However they are worded, all statements below give machine-learned estimates of the named method's results, not calculations or measurements. Some random noise has been added.

ML-predicted r2SCAN relaxed work of separation for Rh(001)/spinel-structured ZnGa2O4(001) with aluminum at 8.7 atoms per nm² between film and substrate (remark: not checked against measurements): about 2.34 J m-2.
As for interstitial vanadium attached to a monovacancy with two As substituted in its first shell in diamond-cubic germanium, the trapping energy (energy released when the neutral cluster binds one more neutral interstitial) with ML-predicted HSE06 comes out at about 3.1 eV.
Estimated complex binding energy (sum of the two neutral formation energies minus that of the neutral pair) for the titanium-on-Te substitution paired with an adsorbed gold atom at nearest-neighbour distance in 1L MoTe2 (ML-predicted HSE06): 1.88 eV.
Result for the Ga(010)/SiC(11-20) (4H type) interface after the addition of 13.1 atoms/nm² of hydrogen (remark: not checked against measurements), ML-predicted r2SCAN level, relaxed work of separation (impurity left on the energetically preferred surface): 0.67 J m-2.
Within ML-predicted HSE06, the binding energy (positive if they attract) (between neutral defects) for Mn at the Si position adjacent to the F interstitial in zinc-blende Si$_{0.5}$Ge$_{0.5}$ (ordered mixed crystal) comes to 0.94 eV.
The pairing energy (positive = bound) for neutral defects for Pt at an interstitial site paired with Bi replacing O in baddeleyite (zirconium oxide), according to ML-predicted HSE06, is 3.9 eV.
Going by ML-predicted r2SCAN+rVV10, the relaxed film-substrate work of separation for Ru(0001) deposited over 9.8 atoms/nm² of titanium on CrB-structured TaB(111) (remark: this method has passed no lab check, and failed one on pairs that react) should be about 5.3 J m-2.
[ML-predicted r2SCAN] The interfacial segregation energy (energy at the preferred interface site, taking the semiconductor interior as zero) for the palladium interstitial at the buried interface of Al (fcc)-covered SiGe(110) (remark: an idealized interface) is -2.2 eV.
With exchange and correlation described by ML-predicted HSE06, the E_bind (positive if bound) for neutral pair from neutral constituents for the (Ti_{i}–H_{i}) defect complex in wurtzite gallium mononitride (P6_3mc, hexagonal) is about 2.0 eV.
The ML-predicted HSE06 data give the pair binding energy for neutral defects (energy released on pairing) for chromium on the molybdenum site adjacent to sodium on the molybdenum site (Cr_Mo–Na_Mo) in molybdenite (MoS2) (P63/mmc) as 0.7 eV.
For the vacancy–Se complex (VZn–SeS) in cubic zinc sulphide, we find the ML-predicted HSE06 binding energy E$_b$ (neutral pair from neutral constituents, positive = bound) to be 0.61 eV.
For a ruthenium-on-cerium substitution complexed with an interstitial iron atom in ceria (CeO2) (#225), the binding energy (positive if they attract) (between neutral defects) expected from ML-predicted HSE06 is 3.34 eV.
System: Sr on Ge's site next to interstitial S in diamond-cubic Ge (Fd-3m); functional: ML-predicted HSE06; association energy (neutral pair from neutral constituents, > 0 is attractive): 1.6 eV.
For Re on Ge's site next to interstitial Cu in zinc-blende SiGe (F-43m, an ordered alloy), the complex binding energy (neutral defects, positive = bound) expected from ML-predicted HSE06 is 1.61 eV.
We report the ML-predicted r2SCAN+rVV10 relaxed work of adhesion for Cu(111) on MnP-structured NiGe(011) with 11.2 atoms/nm² of boron between them (remark: this method has passed no lab check, and failed one on pairs that react) as 2.24 J m-2.
